Rough figures, taken from calculations and perturbed at random

Compound & Space group & Case & Theory & Remark & Result \\
\hline
cubic scandium oxide & Ia-3 & aluminum–aluminum defect pair (Al_Sc–Al_Sc) & approximate HSE06 & - & E_b for (Al_Sc-Al_Sc)^{+} from Al_Sc^{0} + Al_Sc^{+} (energy released on pairing) 0.42 eV \\
CuAu-I ordered In0.5Ga0.5As & - & vacancy–beryllium defect pair (V_Ga–Be_Ga), an ordered alloy & approximate HSE06 & Be_Ga–v_Ga can rearrange into a lower defect & (2-/3-) charge transition level below the CBM 0.37 eV \\
zircon-type ZrSiO4 & - & nitrogen–aluminum defect pair (N_O–Al_Si) & approximate HSE06 & the host may rearrange around Al_Si–N_O(+2) & E_b for (Al_Si-N_O)^{2+} from Al_Si^{-} + N_O^{3+} (energy released on pairing) 2.68 eV \\
alpha-quartz SiO2 & P3221 & Ga on Si's site next to Zr on Si's site & approximate HSE06 & - & E_b for (Ga_Si-Zr_Si)^{-} from Ga_Si^{-} + Zr_Si^{0} (energy released on pairing) -0.53 eV \\
cubic BAs & F-43m & Si on B's site next to Si on B's site & approximate HSE06 & - & (2+/+) charge transition level above the VBM 1.89 eV \\
h-boron nitride & - & nitrogen–beryllium defect pair (N_B–Be_B) & approximate HSE06 & - & E_b for E_F = E_v + E_g/2 (energy released on pairing) 0.85 eV \\
2H-molybdenum disulfide & - & hydrogen–vacancy defect pair (H_i–V_S) & approximate HSE06 & - & E_b for (V_S-H_i)^{0} from V_S^{-} + H_i^{+} (energy released on pairing) 1.8 eV \\
o-hafnium oxide & Pca21 & yttrium–strontium defect pair (Y_Hf–Sr_Hf) & approximate HSE06 & the host may rearrange around Sr_Hf–Y_Hf(+2); the host may rearrange around Sr_Hf–Y_Hf(+1) & (2+/+) charge transition level above the VBM -0.16 eV \\